Surrogate-model predictions

[surrogate r²SCAN+rVV10] orthorhombic InS(100)/cubic AgBr(100): work of separation = 0.4 J m-2
[surrogate r²SCAN+rVV10] cubic ScPt3(111)/D022 NbGa3(112): work of separation = 3.8 J m-2
[surrogate r²SCAN+rVV10] Fd-3m LaRh2(111) on P42/mnm MgSb2O6(101) (remark: this method failed a lab check: work of separation): work of separation = 2.7 J m-2
[surrogate r²SCAN+rVV10] Rh(111)/PbF2(111) (fluorite type) interface (remark: this method failed a lab check: a work of adhesion's change between two substrates): work of separation = 0.9 J m-2
[surrogate r²SCAN+rVV10] tetragonal NbAs(101)/orthorhombic NiGe(001): work of separation = 2.4 J m-2
[surrogate r²SCAN+rVV10] orthorhombic InGaN2(110) [wurtzite (10-10)]/orthorhombic BaPdS2(010): work of separation = 1.6 J m-2
[surrogate r²SCAN+rVV10] Sn(100)/Si-ended CoSi(111) (FeSi type) interface (remark: this method has passed no lab check, and failed one on pairs that react): work of separation = 2.2 J m-2
[surrogate r²SCAN+rVV10] hexagonal VB2(10-11)/α-W(110): work of separation = 4.7 J m-2
[surrogate r²SCAN+rVV10] Cu3Au(111)/KCl(001) (rock salt type) interface (remark: this method failed a lab check: a work of adhesion's change between two substrates): work of separation = 0.4 J m-2
[surrogate r²SCAN+rVV10] orthorhombic CaTiO3(001)/palmierite-type Sr3V2O8(01-12): work of separation = 1.3 J m-2
[surrogate r²SCAN+rVV10] Mg(0001)/TaSi2(11−21) (C40 type) interface (remark: this method has passed no lab check, and failed one on pairs that react): work of separation = 2 J m-2
[surrogate r²SCAN+rVV10] orthorhombic La2TiO5(100)/rhombohedral SmSI(0001): work of separation = 0.4 J m-2
[surrogate r²SCAN+rVV10] Pm-3m SmRh(110) on P-6m2 WN(10-10): work of separation = 2.7 J m-2
[surrogate r²SCAN+rVV10] R-3m SrZrN2(10-14) on Ibam Ba2ZnSb2(010): work of separation = 0.8 J m-2
[surrogate r²SCAN+rVV10] P-6m2 NbN(10-11) on F-43m CdS(110) (remark: this method failed a lab check: work of separation): work of separation = 2.1 J m-2
[surrogate r²SCAN+rVV10] P4/mbm Nb3B2(100) on Fd-3m LiGa(110): work of separation = 2.6 J m-2
[surrogate r²SCAN+rVV10] AlB2-type YSi2(10-10)/tetragonal MnO2(100) (remark: this method failed a lab check: work of separation): work of separation = 1.8 J m-2
[surrogate r²SCAN+rVV10] orthorhombic YGe(111)/cubic VN(100): work of separation = 1.6 J m-2
[surrogate r²SCAN+rVV10] monoclinic TaSb2(20-1)/C15 PrMg2(110): work of separation = 2.1 J m-2
[surrogate r²SCAN+rVV10] orthorhombic BaAg2(121)/MAX-phase V2GaC(0001): work of separation = 2.2 J m-2
[surrogate r²SCAN+rVV10] hexagonal Ru(0001)/tetragonal Co2B(110): work of separation = 4.9 J m-2
[surrogate r²SCAN+rVV10] hexagonal TiB2(10-11)/defect chalcopyrite ZnAl2Se4(100) (remark: this method failed a lab check: work of separation): work of separation = 0.9 J m-2
[surrogate r²SCAN+rVV10] P6/mmm ScB2(0001) on R-3m Ge4As2Te7(0001) (remark: this method failed a lab check: work of separation): work of separation = 2 J m-2
[surrogate r²SCAN+rVV10] tetragonal Fe2B(101)/tetragonal BaZrN2(001) (remark: this method failed a lab check: work of separation): work of separation = 1 J m-2